Surrogate-model predictions for real and hypothetical materials:

* MgSc2ZrO6 in P6/mcc: ML-DFT-r2SCAN enthalpy of formation -3.51 eV atom⁻¹
* tetragonal HgCdTe2(100) [zincblende (110)] covered by perovskite KTaO3(100): ML-r2SCAN+rVV10 with HSE06 band edges valence band discontinuity ΔEv (positive if higher in KTaO3) -2.41 eV
* (021) Lu3GaS6 surface in No. 36: ML-DFT-r2SCAN surface energy per unit area 0.63 J/m²
* Sr0.5Pb0.5TiO3/Sr0.5Pb0.5Zr0.5Ti0.5O3 on KTa0.25Nb0.75O3(001): an ML model of a dielectric-dependent hybrid + spin-orbit coupling (remark: this method failed a lab check) conduction band discontinuity ΔEc (positive if higher in Sr0.5Pb0.5Zr0.5Ti0.5O3) 0.69 eV